Estimates for ideal, clean interfaces

film of fcc Ag(110) on pyrochlore Ca2Ta2O7(110)
functional: ML-estimated r2SCAN+rVV10
remark: this method failed a lab check: work of separation
ideal work of separation: 0.52 J/m²

Fm-3m LaMg3(100) on Pbam Ti9Se2(100)
functional: ML-estimated r2SCAN+rVV10
ideal work of separation: 2.25 J/m²

film of orthorhombic SrCaSi(001) on ε-ZnO2H2(010)
functional: ML-estimated r2SCAN+rVV10
ideal work of separation: 2.11 J/m²

interface between K(110) and K-terminated KMgF3(001)
functional: ML-estimated r2SCAN+rVV10
remark: this method failed a lab check: a work of adhesion's change between two substrates
ideal work of separation: 0.18 J/m²

film of trigonal Ti2O(01-11) on perovskite SrBiO3(011)
functional: ML-estimated r2SCAN+rVV10
remark: this method failed a lab check: work of separation
ideal work of separation: 4.09 J/m²

I41/amd Zr9S2(001) on I41md NbAs(001)
functional: ML-estimated r2SCAN+rVV10
ideal work of separation: 4.26 J/m²

film of rhombohedral NiS(10-11) on WC-type MoP(10-11)
functional: ML-estimated r2SCAN+rVV10
ideal work of separation: 2.53 J/m²

Al3Sc(111) on WO2(100) (tugarinovite structure)
functional: ML-estimated r2SCAN+rVV10
remark: this method has passed no lab check, and failed one on pairs that react
ideal work of separation: 2.19 J/m²